Output of a DFT surrogate for known or invented materials (not calculations)

With ML-r2SCAN+rVV10 shifted to the HSE06 gap, we obtain for orthorhombic Ba2FeAgS4 in Fddd, #70 a refractive index for 589 nm light polarised parallel to the c-axis of 2.7.
Calculations on orthorhombic In6Co3Cu2C12S2 in Imma, #74 with ML-r²SCAN yield a Debye temperature from the first moment of the phonon density of states of 818 K.
Calculations on monoclinic Sr3Sb4Se9 in P21/c, #14 with ML-r2SCAN+rVV10 yield a cohesive energy per atom of 3.7 eV per atom.
With ML-r2SCAN+rVV10, we obtain for Ac4SiAs2S in P2/m an interband imaginary permittivity ε″ at 1 eV of 11.
Calculations on BaCaBeF6 in C2/c with ML-r²SCAN yield a Θ_D of 313 K.
Calculations on Ca3Y3Mg4In2 in P-3m1 with ML-r²SCAN yield a compressional wave velocity of 4.5 km s⁻¹.
With ML-r²SCAN, we obtain for tetragonal Bi4Ti2O in I4/mmm, #139 an interband imaginary permittivity ε″ at 2 eV of 22.
With ML-r²SCAN, we obtain for tetragonal ScIrCu4Al2 in P4/mmm, #123 a figure of merit ρλ along the optimal transport axis of 11 ×10⁻¹⁶ Ω m².